Note: every value here is a machine-learned estimate of the named method's result; none was calculated or measured. Some random noise has been added.

For a single F vacancy as a nearest neighbour of Zn on the Ca sublattice in fluorite CaF2, ML-HSE06 gives the neutral binding energy (referenced to the two isolated neutral defects, positive if pairing is favoured) as 0.57 eV.
Question: For the nearest-neighbour configuration of a vacant O site and the Si_O substitutional defect in bixbyite Sc2O3, what is the neutral-pair binding energy in ML-HSE06? Answer: 3.6 eV.
Method: ML-HSE06; property: neutral-pair binding energy; structure: a single Sr atom replacing Ga as a nearest neighbour of the Sc_Ga substitutional defect in GaN; value: 0.6 eV.
The ML-HSE06 result for the complex binding energy (sum of the two neutral formation energies minus that of the neutral pair) of Pd at an interstitial site immediately neighbouring one O atom in an interstitial position in zircon, ZrSiO4 is 2.9 eV.
When substitutional N on the O site immediately neighbouring the As-on-O substitution in quartz-type GeO2 is treated with ML-HSE06, the pair stabilization energy (energy saved by combining two neutral defects into a neutral complex) is 1.6 eV.
Density functional theory with ML-HSE06 puts the pair binding energy (neutral charge states, negative if unbound) for a complex of an added Mn atom on top of the layer and the As-on-Se substitution at nearest-neighbour separation in monolayer WSe2 at 1.8 eV.
For the pairwise binding energy of the nearest-neighbour pair of Ru occupying one Sc site and a vacancy left by a missing Sc atom in bixbyite Sc2O3 (remark: all defects neutral), ML-HSE06 yields 1.60 eV.
Modelling one C atom in place of a host Zr atom as a nearest neighbour of Mg at a site normally held by Zr in monoclinic ZrO2 (remark: all defects neutral) with ML-HSE06, one finds that the defect-pair binding energy is 1.5 eV.
Using ML-HSE06, we find that the neutral binding energy (referenced to the two isolated neutral defects, positive if pairing is favoured) for the Sc_Ga substitutional defect in the first coordination shell of the Pt interstitial in Ga2O3 (C2/m) is 1.4 eV.
If you need the binding energy (neutral pair relative to its separate neutral parts, positive if bound) for the nearest-neighbour pair of Br on the O sublattice and an extra Ru atom between lattice sites in rhombohedral LaAlO3, ML-HSE06 gives 0.0 eV.
The table lists the ML-HSE06 defect-pair binding energy for B occupying one Hf site immediately neighbouring an extra Ni atom between lattice sites in polar orthorhombic HfO2 (remark: all defects neutral) as about 6.6 eV.
The entry for Si at a site normally held by O with Mo at a site normally held by Ce as its nearest neighbour in CeO2 (Fm-3m) records the ML-HSE06 association energy (energy released on pairing, with all species neutral) as 1.16 eV.
